A fitted model's guesses for known or invented materials (not calculations)

* GaAsP (P fraction 0.375)/AlAs heterostructure, pseudomorphic on AlP(001): ML-HSE06 + SOC (remark: this method failed a lab check) valence band offset ΔE_v (positive if lower in AlAs) 0.39 eV
* β-(Al0.375Ga0.625)2O3/β-Al1.5In0.25Ga0.25O3 heterostructure, pseudomorphic on β-Al0.5Ga1.5O3(010): an ML model of a dielectric-dependent hybrid + SOC (remark: this method failed a lab check) valence band offset ΔE_v (positive if lower in β-Al1.5In0.25Ga0.25O3) 0.21 eV
* Co2Ge2Y(1 1 2) surface in P4/nmm: ML-DFT-LDA surface energy σ 1.70 J/m²
* Ba3Ga4Al7 in C2/m, Al and Ga on each other's sites, charge: 0: ML-r2SCAN meta-GGA E_f (close antisite pair) -0.05 eV
* Cs9Mg3Au5I10 in Cm: ML-r2SCAN and r2SCAN+rVV10 static relative permittivity 6.43
* Ge5La8Sn(20-21) surface in P6/mmm: an ML model of the study of adsorption in HSE06 (starting from r2SCAN's structures) H adsorption energy (HSE06) -0.93 eV
* Pd3Sn on amorphous HfO2: ML-r2SCAN meta-GGA (remark: a learned potential made the glass) unrelaxed W_ad 0.82 J/m²
* CaSe4Y2(0 0 1) surface in Fddd: ML-r2SCAN meta-GGA surface energy σ 0.52 J/m²
* Co2Sb2Zn in Im-3: ML-r2SCAN+rVV10 bulk modulus 120 GPa
* Co3Ni3Pt(21-30) surface in P63/m: ML-RPBE oxygen adsorption energy calculated with the RPBE functional 0.00 eV
* As2C15O15W3 in P-1: ML-r2SCAN+rVV10 hole effective mass 12.8 m_0
* SbBr5Cl6 in P42/mnm: ML-r2SCAN+rVV10 effective mass of electrons 1.18 m_0
* lutetium tantalate in I41/a: ML-r2SCAN meta-GGA (remark: without LO-TO splitting) top zone-centre optical mode 812 cm-1
* Al2As3In in I-4m2, neutral aluminum monovacancy (V_Al), Al-rich conditions: ML-r2SCAN meta-GGA formation enthalpy 4.46 eV
* amorphous Fe87Ta13: ML-r2SCAN meta-GGA (remark: a learned potential made the glass) density (d) 9.42 g/cm³
* SiGe (Ge fraction 0.53125)/SiGe (Ge fraction 0.71875) heterostructure, pseudomorphic on In0.75Al0.25As(001): ML-HSE06 + SOC (remark: this method failed a lab check) conduction band offset ΔE_c (positive if lower in Si0.46875Ge0.53125) 0.14 eV